Values estimated by a neural network for known or invented materials (not calculations).

ML-DFT (r2SCAN) run on Sr3Al2Ag2Pd8 [I4] finished: intraband plasma frequency = 3.77 eV